Surrogate-model predictions for possibly hypothetical materials (not simulated directly).

compound; space group; case; functional; remark; result
Rb4In2CuSn2F17; #1; -; ML-r2SCAN; -; me* 1.10 m₀
MnPdPO6; #5; -; ML-r2SCAN+U and HSE06; -; static relative permittivity 14.2
ZnTa2O6; Imm2; interstitial Zn, in the growth that favours it most; ML-r2SCAN with HSE06 band edges; further charges may be stable; formation energy (EF = Eg/2) -1.03 eV
junction between In0.1875Ga0.8125As0.5625P0.4375 and AlAs grown on InP(110); -; -; ML-HSE06 + SOC; this method failed a lab check; VBM of In0.1875Ga0.8125As0.5625P0.4375 relative to AlAs 0.39 eV
ordered Ag2Hg0.75Zn0.25SiTe2Se2; #5; -; ML-r2SCAN+rVV10; -; bulk elastic modulus 45.7 GPa
NbMoTe3I; #59; -; ML-r2SCAN+rVV10; -; E_f -0.45 eV per atom
Tl6Co3IBr2N3; P2/m; -; ML-r2SCAN; -; shear elastic modulus 8.9 GPa
ordered Hg0.5Zn0.5Te; #115; one mercury and one zinc atom with their lattice sites swapped, charge: 0; ML-r2SCAN+rVV10; -; close anti-site pair energy -0.02 eV
Li2S(110) on top of ZnGa2Te4(100); -; -; ML-r2SCAN+rVV10; this method failed a lab check; work per unit area to separate the interface into two free surfaces 0.22 J m-2
Sn2Ta2O7; #227; (100) facet; ML-r2SCAN+rVV10; -; VBM depth below vacuum 5.07 eV
1L antimonene on a CuZn(110) electrode; -; -; ML-r2SCAN+rVV10 with HSE06 band edges; this method failed a lab check; n-type Schottky barrier height 0.62 eV
TaC on a GaN(10-10) substrate; -; -; ML-r2SCAN with HSE06 band edges; this method failed a lab check; n-type Schottky barrier height 0.54 eV
amorphous Bi0.79Nb0.21O1.71; -; -; ML-r2SCAN+rVV10; a learned potential made the glass; elastic modulus (E) 48.6 GPa
Mn3Hg; #194; (10-10) facet; an ML model of the study of adsorption in HSE06 (starting from r2SCAN+rVV10's structures); -; CO adsorption energy (HSE06) -1.41 eV
LuB6O9(OH)3; #161; -; ML-r2SCAN; without LO-TO splitting; top zone-centre optical mode 3640 1/cm
ZnAu2F8; #14; S_F center; ML-HSE06; further charges may be stable; donor level (+/0) above Ev 1.57 eV